# ML estimates

Within ML-r2SCAN+rVV10 with HSE06 band edges, the nickel disilicide (110)–ML α-In₂Se₃ (tetrahedral indium down) interface (remark: this method failed a lab check) is found to have an electron barrier of 0.57 eV. Within ML-r2SCAN+rVV10, Si₀.₄Zr₀.₃₂Y₀.₂₈O₁.₃₉₉N₀.₃₀₇ glass (remark: a learned potential made the glass) is found to have a formation energy of -3.07 eV/atom. Within ML-r2SCAN with HSE06 band edges, the point defect Li_Cd in AgAlCd₂O₄ (I4̄2m, No. 121) (remark: further charges may be stable) is found to have a transition level above valence band (0/-1) of 0.87 eV. The (101̄) facet of Ba₄Ca₂Ir₁₂Si₁₅ (P1, No. 1) was studied in an ML model of the study of adsorption in HSE06+D4 (starting from r2SCAN+rVV10's structures), where its adsorption energy of S by HSE06+D4 equals -2.25 eV. Within ML-GW (G0W0 from r2SCAN), AsRbSn (Fmm2, No. 42) is found to have an estimated band gap of 1.33 eV. Ba0.5Pb0.5Hf0.75Sn0.25O3/Ba0.5Sr0.5TiO3 on GdScO3(001) was studied in an ML model of a dielectric-dependent hybrid+SOC (remark: this method failed a lab check), where its hole barrier from the first layer into the second equals 0.13 eV. Na₃₀Si₄₀Te₃₀ glass (at.%) was studied in ML-r2SCAN+rVV10 (remark: a learned potential made the glass), where its density equals 3.76 g/cm³. Within ML-r2SCAN with HSE06 band edges, interstitial Sc in CuScSe2 (P-3m1) (remark: further charges may be stable) is found to have a transition level above valence band (+1/0) of 1.36 eV. The point defect N_O in B₃CsO₉Zn₄ (P2/c, No. 13) (in the growth that favours it most) was studied in ML-r2SCAN with HSE06 band edges (remark: further charges may be stable), where its formation energy with Fermi level in mid gap equals 2.45 eV. Within ML-r2SCAN, an Y₃Si₅ contact on gallium nitride (101̄0) is found to have an interface energy of 0.33 J/m². amorphous Fe53Nb47 oxynitride with 14% N was studied in ML-r2SCAN with HSE06's shift (remark: a learned potential made the glass; this method failed a lab check), where its estimated Tauc gap equals 3.48 eV. the Ag host with Hf solute at T = 450 K was studied in ML-r2SCAN, where its free energy of segregation to grain boundaries equals -0.12 eV. amorphous Si0.7Ta0.3O2.15 on InGaAs2 was studied in ML-r2SCAN with hybrid band edges (remark: a learned potential made the glass; this method failed a lab check), where its electron barrier equals 3.08 eV. Within ML-r2SCAN+rVV10, As₃BaCu₃Pb₂S₁₂ (Pm, No. 6) is found to have a hole mass of 1.71 m_e. Within ML-r2SCAN, Pm2O3 (P-3m1) is found to have a mean lattice thermal conductivity with one isotope of each element at 300 K by the Boltzmann equation in r2SCAN of 5.8 W/(m K). Ac3EuCN2F (P3m1) was studied in ML-r2SCAN, where its bulk modulus equals 82 GPa. amorphous Se19Zr32Co20Te29 was studied in ML-r2SCAN+rVV10 (remark: a learned potential made the glass), where its density equals 6.24 g/cm³. Within ML-r2SCAN+rVV10, the (101̄3) facet of HSn (P3̄m1, No. 164) is found to have an ionization energy of 4.74 eV. Sb₃Sc₅ (Pnma, No. 62) was studied in ML-r2SCAN, quasi-harmonic to first order, where its mean linear thermal expansion at 300 K by r2SCAN equals 12.4 10⁻⁶/K. Within an ML model of a dielectric-dependent hybrid+SOC, the lead metastannate/Ba₀.₅Pb₀.₅Zr₀.₇₅Hf₀.₂₅O₃ interface, pseudomorphic on PbZr₀.₇₅Ti₀.₂₅O₃(001) (remark: this method failed a lab check) is found to have an electron barrier from the first layer into the second of 1.21 eV. Within ML-r2SCAN, Ge₄Rh₈ScTa (P4/mmm, No. 123) is found to have an estimated band gap of 0.00 eV. tellurium(101̄0) (P3₁21) with a SrPd₂(100) (Fd3̄m) overlayer was studied in ML-r2SCAN+rVV10 with HSE06 band edges (remark: this method failed a lab check), where its electron barrier equals 0.32 eV. Ac₄CeN₁₂PuTa₂ (Pbcm, No. 57) was studied in ML-r2SCAN, where its mean electron effective mass equals 3.9 m_e. Within ML-r2SCAN, the (133̄) facet of C₁₃H₁₃BrO₃ (Cc, No. 9) (from the bulk band edges) is found to have an ionization energy of 5.76 eV.